Compound, Symmetry, Method, Remark, Result
rhombohedral CrY24Si7Li32, R3m, ML-r²SCAN+rVV10, -, magnitude of the spin polarisation P at the Fermi energy 4.7 %
amorphous 29.9Ta2O5·46.8TiO2·23.4SiO2, -, ML-r²SCAN+rVV10, a learned potential made the glass, average bond length 1.890 Å
tetragonal La5Sc4Ga4, I4/m, ML-r2SCAN meta-GGA, "probably metallic, and in good metals electrons carry most of the heat", minimal lattice thermal conductivity (k_min) 0.469 W/(m·K)
trigonal NaLaFe(CN)6, P-31c, ML-r2SCAN meta-GGA, -, density-of-states mass m_d* for holes 13.8 mₑ
tetragonal ScZr4P5, I4/m, ML-r2SCAN meta-GGA, -, C13 73 GPa
tetragonal Am4SbS4, I4/m, ML-r2SCAN meta-GGA, -, absorptive part ε_2 of the interband dielectric function averaged from 800 to 2500 nm 11.4
Sr2Pt3Bi3, Pmmm, ML-r²SCAN+rVV10, -, minimum unscreened plasma frequency 3.57 eV
monoclinic K3AlO3, C2/m, ML-r2SCAN meta-GGA, -, Debye temp. 340 K
orthorhombic BaLi7Au5, Imm2, ML-r2SCAN meta-GGA, -, interband ε_2 at 0.5 eV 81
SrCa2Ge3Te6, C2/m, ML-r²SCAN+rVV10, -, electron density-of-states effective mass 0.68 mₑ
La2Mg2Co, P4/mmm, ML-r2SCAN meta-GGA, -, volume scaling exponent of the magnetic moment 5.25
Cs2K2SrSb2, R-3m, ML-r²SCAN+rVV10 shifted to the HSE06 gap, -, real part of the refractive index for E ∥ c at 589 nm 3.37